Machine-learning estimates, not calculations

Q: What does estimated r²SCAN+rVV10 give for P6/mmm ThNi2(0001) on I4/m Ta4N5(100)?
A: The ideal work of separation is 3.67 J/m2.

Task: estimate the estimated r²SCAN+rVV10 result for Fm-3m LaS(100) on P6/mmm VB2(10-12).
Answer: ideal work of separation 2.25 J/m2

Task: estimate the estimated r²SCAN+rVV10 result for rhombohedral PtCoO2 (01-12) on top of orthorhombic KAs (010) (remark: this method failed a lab check: work of separation).
Answer: ideal work of separation 0.65 J/m2

Task: estimate the estimated r²SCAN+rVV10 result for cubic Mg2Sn (111) on top of hexagonal CdS (0001)A.
Answer: ideal work of separation 1.02 J/m2

Task: estimate the estimated r²SCAN+rVV10 result for tetragonal Mo2N (101) on top of hexagonal Cr2AlC (0001).
Answer: ideal work of separation 5.27 J/m2

Q: What does estimated r²SCAN+rVV10 give for Pnma CoB(110) on Fm-3m Au(100)?
A: The ideal work of separation is 2.88 J/m2.

Q: What does estimated r²SCAN+rVV10 give for tetragonal RuO2 (110) on top of tetragonal CdSnAs2 (100) (remark: this method failed a lab check: work of separation)?
A: The ideal work of separation is 1.25 J/m2.

Q: What does estimated r²SCAN+rVV10 give for cubic ZrRu (111) on top of cubic HoHg (111)?
A: The ideal work of separation is 3.48 J/m2.

Q: What does estimated r²SCAN+rVV10 give for hexagonal Hf5Si3 (0001) on top of rhombohedral Pt2Te3 (0001)?
A: The ideal work of separation is 2.13 J/m2.

Task: estimate the estimated r²SCAN+rVV10 result for monoclinic Pd7Se2 (100) on top of trigonal Ta2N (10-10).
Answer: ideal work of separation 3.93 J/m2

Q: What does estimated r²SCAN+rVV10 give for cubic AlSb (111)B on top of orthorhombic BaI2 (001)?
A: The ideal work of separation is 0.36 J/m2.

Task: estimate the estimated r²SCAN+rVV10 result for hexagonal RhTe (10-10) on top of cubic YPt3 (100).
Answer: ideal work of separation 2.19 J/m2

Q: What does estimated r²SCAN+rVV10 give for cubic Cu (110) on top of monoclinic ZnSiO3 (100) (remark: this method failed a lab check: work of separation)?
A: The ideal work of separation is 1.62 J/m2.

Task: estimate the estimated r²SCAN+rVV10 result for cubic LaPt2 (111) on top of cubic Pt (110).
Answer: ideal work of separation 4.64 J/m2

Task: estimate the estimated r²SCAN+rVV10 result for Al (001) in contact with LiAlO2 (100) (γ-LiAlO2 structure) (remark: this method failed a lab check: a work of adhesion's change between two substrates).
Answer: ideal work of separation 0.37 J/m2

Q: What does estimated r²SCAN+rVV10 give for Fd-3m MgIn2S4(100) on Pnma MoO3(100)?
A: The ideal work of separation is 0.18 J/m2.